Values estimated by a neural network for real and hypothetical materials (not calculations):

magnesium selenide/Zn₀.₁₂₅Mg₀.₈₇₅S heterojunction grown on GaAs(110) / ML-HSE06 with spin–orbit coupling (remark: this method failed a lab check) / conduction band offset Ec(Zn₀.₁₂₅Mg₀.₈₇₅S) − Ec(MgSe): 0.0 eV
Cd₀.₇₅Mg₀.₂₅S/In₀.₆₂₅Ga₀.₃₇₅As heterojunction grown on InP(001) / ML-HSE06 with spin–orbit coupling (remark: this method failed a lab check) / conduction band offset Ec(In₀.₆₂₅Ga₀.₃₇₅As) − Ec(Cd₀.₇₅Mg₀.₂₅S): -0.4 eV
Hg0.0625Cd0.75Mg0.1875Se0.3125Te0.6875/Hg0.4375Zn0.0625Mg0.5Se0.3125Te0.6875 on InP(001) / ML-HSE06 with spin–orbit coupling (remark: this method failed a lab check) / conduction band offset Ec(Hg₀.₄₃₇₅Zn₀.₀₆₂₅Mg₀.₅Se₀.₃₁₂₅Te₀.₆₈₇₅) − Ec(Hg₀.₀₆₂₅Cd₀.₇₅Mg₀.₁₈₇₅Se₀.₃₁₂₅Te₀.₆₈₇₅): -0.1 eV
indium phosphide/GaAs₀.₀₆₂₅Sb₀.₉₃₇₅ heterojunction grown on InP(110) / ML-HSE06 with spin–orbit coupling (remark: this method failed a lab check) / conduction band offset Ec(GaAs₀.₀₆₂₅Sb₀.₉₃₇₅) − Ec(InP): 0.4 eV
In₀.₅₆₂₅Al₀.₄₃₇₅As₀.₅₆₂₅Sb₀.₄₃₇₅/InAs₀.₆₈₇₅Sb₀.₃₁₂₅ heterojunction grown on InAs₀.₈₁₂₅Sb₀.₁₈₇₅(001) / ML-HSE06 with spin–orbit coupling (remark: this method failed a lab check) / conduction band offset Ec(InAs₀.₆₈₇₅Sb₀.₃₁₂₅) − Ec(In₀.₅₆₂₅Al₀.₄₃₇₅As₀.₅₆₂₅Sb₀.₄₃₇₅): -0.6 eV
Al0.1875Ga0.8125P/In0.375Ga0.625As0.375P0.625 on GaP(110) / ML-HSE06 with spin–orbit coupling (remark: this method failed a lab check) / conduction band offset Ec(In₀.₃₇₅Ga₀.₆₂₅As₀.₃₇₅P₀.₆₂₅) − Ec(Al₀.₁₈₇₅Ga₀.₈₁₂₅P): -0.3 eV
In₀.₂₅Ga₀.₇₅As/ZnS₀.₄₃₇₅Te₀.₅₆₂₅ heterojunction grown on In₀.₃₇₅Al₀.₆₂₅As(001) / ML-HSE06 with spin–orbit coupling (remark: this method failed a lab check) / conduction band offset Ec(ZnS₀.₄₃₇₅Te₀.₅₆₂₅) − Ec(In₀.₂₅Ga₀.₇₅As): 0.9 eV
Si0.0625Ge0.875Sn0.0625/Si0.125Ge0.875 on Si(001) / ML-HSE06 with spin–orbit coupling (remark: this method failed a lab check) / conduction band offset Ec(Si₀.₁₂₅Ge₀.₈₇₅) − Ec(Si₀.₀₆₂₅Ge₀.₈₇₅Sn₀.₀₆₂₅): 0.0 eV